# Machine-learning estimates for possibly hypothetical materials (not first-principles results)

Crystal; System; Theory; Work function [eV]
alpha-diuranium trinitride; (110) surface; ML-r2SCAN; 2.78